Output of a DFT surrogate for real and hypothetical materials (not first-principles results)

Calculations on AuGaI3Br (space group P1) with ML-HSE yield a predicted smallest direct gap of 3.23 eV.
With ML-r²SCAN+U, we obtain for Zn$_{7}$MgCu$_{8}$O$_{16}$ (space group #2) a ρ of 6.08 g cm⁻³.